Surrogate-model predictions

| Formula | Space group | System | Method | Binding energy Eb ((Mg_B–Fe_i)[-] from Mg_B[-] + Fe_i[0], energy released on pairing) [eV] |
|---|---|---|---|---|
| h-BN | P63/mmc | Mg on B's site next to interstitial Fe | surrogate HSE06 | 1.13 |